BeIn2SiN4 in I-42m, temp. 300 K | ML-r2SCAN | κL (isotopically pure) 27.4 W/(m K)
amorphous As9Te67Se24 | ML-r²SCAN+rVV10 (remark: a learned potential made the glass) | dens. 5.39 g/cm^3
Tl4Cd2Si2WSe11 in P6_3mc, (21-30) surface plane | ML-r2SCAN | valence band maximum below the vacuum level 5.16 eV
Zn2P2O7 in C2/m, (110) surface plane | ML-RPBE | energy of nitrogen adsorption with the revised Perdew–Burke–Ernzerhof (RPBE) functional 2.91 eV
MgZn3O4 in Cm, Li on Mg's site, in the growth that favours it most | ML-r²SCAN with HSE06 band edges (remark: further charges may be stable) | defect formation energy E^f for a mid-gap Fermi level 0.66 eV
PtSc in P6/mmm, (0001) surface plane | ML-RPBE | energy of nitrogen adsorption with the revised Perdew–Burke–Ernzerhof (RPBE) functional -0.54 eV
Ti5Si3(0001) [P6_3/mcm]/BiOCl(001) [P4/nmm] stack | ML-r²SCAN+rVV10 (remark: this method failed a lab check) | work of separation (WoS) 1.27 J m⁻²
Li2ZnS2 in Ibam, (110) surface, from the bulk band edges | ML-HSE06 | valence band maximum below the vacuum level 5.49 eV
Cs3AsO3S in P2_1/m | ML-r²SCAN+rVV10 | valence-band hole effective mass 10.8 m₀
amorphous Nb72Ni28 oxide | ML-r²SCAN with HSE06's shift (remark: a learned potential made the glass; this method failed a lab check) | predicted Eg (Tauc) 4.09 eV
Fm-3m Li2Te(111) on P-3m1 Pr2O3(0001), fit 3 | ML-r²SCAN+rVV10 with HSE06 band edges (remark: 4f levels left out) | VBM of Li2Te relative to Pr2O3 1.81 eV
AlB8 in C2/m, (31-1) surface plane | ML-r2SCAN | WF 4.53 eV